Estimated by a model fitted to DFT

At the ML-r²SCAN level, diffusion of interstitial Sb in rutile germanium dioxide (q = -1) shows a migration barrier of 0.94 eV. According to ML-HSE06, diffusion of interstitial Ca in zinc-blende gallium phosphide (q = +2) has a migration barrier of 1.42 eV. At the ML-HSE06 level, diffusion of interstitial Ru in bulk 2H-molybdenum disulfide (q = +2) shows a migration barrier of 1.38 eV. At the ML-predicted r²SCAN level, Si-vacancy-assisted migration of Si-site Ni in C54 titanium disilicide shows a migration barrier of 1.33 eV. According to estimated r²SCAN, N-vacancy-assisted migration of N-site Ru in rock-salt zirconium nitride has a migration barrier of 3.92 eV. According to ML-r²SCAN, C migration by the vacancy mechanism in Ga2O3 (space group C2/m) (β-phase, on Ga's site, paired with a vacancy of Ga, charge -2) has a migration barrier of 3.06 eV. At the estimated r²SCAN level, diffusion of interstitial Au in zinc-blende aluminum arsenide (q = -1) shows a migration barrier of 0.72 eV. At the ML-predicted r²SCAN level, Zr-vacancy-assisted migration of Zr-site B in monoclinic zirconia (q = -5) shows a migration barrier of 2.23 eV.